# A fitted model's guesses for materials that may not exist

[ML-r²SCAN] Y2ScNb2V4Ga12 (I4/mmm, tetragonal): estimated energy gap = 0.00 eV
[ML-r2SCAN+rVV10 with HSE06 band edges] Pt(111)/Si-terminated La2SiO5(010) interface: barrier height ΦBn = 3.19 eV
[ML-r²SCAN] CaMn14Ga (F-43m): estimated energy gap = 0.00 eV
[ML-DD-RSH-CAM] ordered Hg0.25Cd0.75Te (I-42m, tetragonal), lithium replacing mercury (remark: further charges may be stable): (0/-1) defect level above the top of the valence band = 0.01 eV
[ML-r2SCAN with HSE06's shift] a-B0.54Ca0.26Si0.13Al0.07O1.435 (remark: a learned potential made the glass; this method failed a lab check): estimated optical band gap (Tauc) = 6.93 eV
[ML-r2SCAN+rVV10] TiN(001)/BaO(110) interface (remark: this method failed a lab check): work of separation = 1.14 J/m²
[ML-r²SCAN] Ba4Zr3OsO14 (P-1, triclinic): r2SCAN-calculated ε_inf = 5.98
[ML-r2SCAN+rVV10 with HSE06 band edges] L12 VRh3(111) contact on cubic CaTe(100) (remark: this method failed a lab check): barrier height ΦBn = 0.48 eV
[ML-r2SCAN with HSE06 band edges] YZn/GaN(0001) Schottky junction (remark: this method failed a lab check): barrier height ΦBn = 0.82 eV
[ML-PBEsol+U] AgCdH7 (Pnma) (remark: without LO-TO splitting): highest optical phonon frequency at Γ = 2979 1/cm
[ML-r2SCAN+rVV10] cubic InSb(110)/rhombohedral BaSiF6(11-20) interface (remark: this method failed a lab check): work of separation = 0.26 J/m²
[ML-r²SCAN] PbGeS2 (Cmcm): r2SCAN-calculated ε_inf = 12.1
[ML-r²SCAN] FeNi5Al2 (Pbam, orthorhombic), (201) facet: E_surf = 2.13 J/m²
[ML-r2SCAN+rVV10 with HSE06 band edges] 1L-BiOCl/Cd(0001) (remark: this method failed a lab check): barrier height ΦBn = -0.36 eV
[ML-r2SCANh] LiSr3NH4 (I4/mcm, tetragonal) (remark: without LO-TO splitting): highest optical phonon frequency at Γ = 1116 1/cm
[ML-r²SCAN] BiAlAs2 (I-42d, tetragonal), (110) facet: ionization potential = 4.98 eV
[ML-r²SCAN] Ba3Mg4In2 (C2/m, monoclinic): plasma frequency = 2.34 eV
[ML-r2SCAN+rVV10 with HSE06 band edges] fcc Au(100) contact on orthorhombic CaTiO3(001) (remark: this method failed a lab check): barrier height ΦBn = 0.77 eV
[ML-r2SCAN+rVV10] 2L-LuSbS4 (remark: this method failed a lab check): work of separation = 0.255 J/m²
[ML-r²SCAN] Mg2AgAl (R-3): bulk modulus = 63 GPa
[ML-G0W0 with spin-orbit coupling] K3Mn2Ag3F14 (P2_1, monoclinic): estimated energy gap = 3.65 eV
[ML-r²SCAN] Re3Ag4 (P6_3/m, hexagonal), (10-10) facet: work function φ = 4.32 eV
[ML-r2SCAN+rVV10] Rb4Ag3Cl10 (I4/mmm): plasma frequency = 2.51 eV
[ML-r2SCAN+rVV10] amorphous Hf84Ag16 oxynitride with 5% N (remark: a learned potential made the glass): mass density = 9.51 g/cm3
[ML-r²SCAN] La2RuPd (Amm2, orthorhombic): plasma frequency = 2.43 eV
[ML-r²SCAN] SrSnC (Cmcm, orthorhombic), (010) facet: work function φ = 3.55 eV
[ML-r2SCAN+rVV10] bilayer TcCl3 (remark: this method failed a lab check): work of separation = 0.226 J/m²
[ML-HSE] PdSnSe4 (P2/m, monoclinic): estimated energy gap = 0.07 eV
[ML-r²SCAN] Zn24FeRh7 (Pmn2_1, orthorhombic), (010) facet: work function φ = 4.31 eV
[ML-r2SCAN0] Ti3B16O6N16 (P-3, trigonal) (remark: without LO-TO splitting): highest optical phonon frequency at Γ = 1485 1/cm
[ML-r2SCAN+rVV10 with HSE06 band edges] 1L-Bi2Te3/Pt(100) (remark: this method failed a lab check): barrier height ΦBn = -0.44 eV
[ML-r2SCAN+rVV10] Sc8Ti4Ga6Ge3 (I-43d, cubic): bulk modulus = 96 GPa